Estimates for ideal, clean interfaces

At the estimated r2SCAN+rVV10 level, La(001) on MgTiO3(10−14) (ilmenite structure) (remark: this method failed a lab check: a work of adhesion's change between two substrates) shows an ideal work of separation (W_sep) of 1.22 J m⁻².
According to estimated r2SCAN+rVV10, Im-3m Ta(110) on P42/mnm MnO2(110) (remark: this method failed a lab check: work of separation) has a separation work of 3.77 J m⁻².
At the estimated r2SCAN+rVV10 level, a body-centered tetragonal In (001)/tetragonal CaMoO4 (001) junction (remark: this method failed a lab check: work of separation) shows a separation work of 0.4 J m⁻².
According to estimated r2SCAN+rVV10, a trigonal Pd3P2S8 (0001)/tetragonal KN3 (100) junction has a separation work of 0.15 J m⁻².
At the estimated r2SCAN+rVV10 level, P-62m TaN(11-20) on Fd-3m Ge(100) (remark: this method failed a lab check: work of separation) shows a separation work of 1.36 J m⁻².
According to estimated r2SCAN+rVV10, a hexagonal Ta2AlC (0001)/hexagonal Ni3N (0001) junction has a separation work of 5.82 J m⁻².
At the estimated r2SCAN+rVV10 level, a body-centered tetragonal In (001)/monoclinic Ga2O3 (100) junction (remark: this method failed a lab check: work of separation) shows a separation work of 0.46 J m⁻².
At the estimated r2SCAN+rVV10 level, a bcc Cr (110)/trigonal ThCu2P2 (0001) junction (remark: this method failed a lab check: work of separation) shows a separation work of 2.79 J m⁻².
According to estimated r2SCAN+rVV10, a rhombohedral MgPSe3 (0001)/rhombohedral AgScO2 (0001) junction has a separation work of 0.84 J m⁻².
According to estimated r2SCAN+rVV10, a rhombohedral Y2C (10-14)/tetragonal Co2B (101) junction has a separation work of 3.06 J m⁻².
At the estimated r2SCAN+rVV10 level, a monoclinic HfSe3 (001)/orthorhombic Sb2S3 (100) junction shows a separation work of 0.24 J m⁻².
At the estimated r2SCAN+rVV10 level, Pnma HfSi(210) on Pm-3m YbIn(100) shows a separation work of 2.05 J m⁻².
According to estimated r2SCAN+rVV10, Pm-3m NbO(100) on P63/mmc MoTe2(0001) (remark: this method failed a lab check: work of separation) has a separation work of 1.33 J m⁻².
According to estimated r2SCAN+rVV10, an orthorhombic CuTe (001)/tetragonal AgTcO4 (101) junction (remark: this method failed a lab check: work of separation) has a separation work of 0.45 J m⁻².
At the estimated r2SCAN+rVV10 level, an α-V2C (110)/CsCl-type TbZn (100) junction shows a separation work of 3.69 J m⁻².
At the estimated r2SCAN+rVV10 level, Fm-3m Cu(100) on P63/mmc CaIn2P2(0001) (remark: this method failed a lab check: work of separation) shows a separation work of 2.27 J m⁻².